Estimates from a network trained on simulations for known or invented materials:

ML-r2SCAN+rVV10 run on amorphous gallium tin tungsten indium oxide (Sn/(Ga+Sn+W+In) = 0.08, W/(Ga+Sn+W+In) = 0.03, In/(Ga+Sn+W+In) = 0.02) (remark: a learned potential made the glass) finished: Young's modulus = 117 GPa